Estimates, from a fitted model

For each compound: ML-estimated lattice parameter a [Å]; ML-estimated formation enthalpy per atom [eV/atom]
Cd₂CeZn₄ (I4/mmm): 6.92 -0.26
BaNd₂NiS₅ (I4/mcm): 7.67 -2.0
Nb₅AlIn₃ (P6₃/mcm): 9.41 -0.20
Cs₀.₀₈Rb₀.₉₂Cl (Fm3̄m): 7.54 -2.2
Co6Mo6As (Fd-3m): 9.68 -0.10
La₃BTl (Pm3̄m): 4.961 -0.38
ZrGa₀.₁₅In₁.₈₅ (Fd3̄m): 7.32 -0.43
SbP (R3m): 4.018 -0.07
VHO₂ (R3̄m): 3.622 -2.1
SbNb₁₀Co₂ (I4/mmm): 6.079 -0.16
YbPtAs (P63/mmc): 4.786 -1.2
Na₂MgTl (Fm3̄m): 7.52 -0.10
K₀.₈₈Ti₂.₇₃Co₁.₂₇O₈ (I4/m): 8.26 -2.7
Ba₈Hf₃Hg₃S₁₈ (P6̄): 10.64 -1.8
Ba₂InSbO₆ (R3): 7.58 -2.5
MoH₆ (Fm3̄m): 6.59 0.24
Mg₂PdO₄ (Fd3̄m): 8.56 -2.0
Cu0.53Fe0.54Ge0.7Cr1.35Se4 (Fd-3m): 9.82 -0.53
GdMgGe (P63mc): 5.049 -0.72
ScAuPd₄Ge₂ (R3̄m): 6.41 -0.68
La₂CdPd₂ (P4/mbm): 7.92 -0.73
Pr2.21Sc0.79SnGa0.9O0.05 (Pm-3m): 5.397 -0.77
GaV7 (I4/mmm): 5.311 -0.14
TbMn₃Rh₄O₁₂ (Im3̄): 8.22 -1.8
Ca₃.₅₉Sm₀.₄₁Sb₃ (I4̄3d): 10.16 -1.1
Pr₃S₄O₁₂F (P6₃): 10.25 -2.5
Rh₀.₈P₀.₂ (Fm3̄m): 6.99 -0.37
IrPd (Fm-3m): 3.728 0.08
O₁₂RbSb₃Sr₄ (Im3̄m): 7.31 -2.5
Er₂Pd₁.₇₈Al₀.₀₅In₀.₉₅ (P4/mbm): 7.80 -0.9
AlRu₂ (P6₃/mmc): 3.695 -0.31
Ba₀.₄Sr₀.₆SnF₄ (P4/nmm): 4.564 -3.2